Estimated by a model fitted to DFT

{"compound": "alpha-quartz silicon(IV) oxide", "system": "Cu interstitial neighboring substitutional Mg on the Si site", "method": "ML-HSE06", "remark": "shallow levels aren't counted", "transition level below conduction band (+2/+1) [eV]": 7.41}